Estimates, from a fitted model

Columns: ML-estimated volume per atom [Å³]; ML-estimated Vickers hardness [gigapascals]; ML-estimated shear modulus [GPa]
AuAl2F6 | 12.17, 5.2, 41.0
K3V2H7C4O12 | 11.92, 2.7, 14.3
Lu2Zr2O7 | 12.80, 13, 94
BCl4H2I2N | 23.9, 0.9, 4.25
Ba0.97Sr0.03Mg2Ge2 | 25.0, 3.8, 37.1
Ho5As4Pd4 | 19.86, 5.0, 44.2
CeNi2P2 | 14.92, 5.7, 72
Nb2NiSe4 | 19.05, 3.8, 40.3
K2MgC4N4 | 22.1, 1.1, 4.50
NaAl(GeO3)2 | 10.94, 11, 67
HfH14C6S2F4 | 10.69, 1.3, 5.5
Ca3InSb3 | 30.3, 2.4, 22.5
Sr5Ho8Mn4O21 | 13.74, 7.2, 68
Sm8CrS13Cl | 21.9, 3.4, 36.2
ZnPd3 | 14.46, 2.4, 48.9
WH6C2MnN3O | 10.88, 2.8, 16.4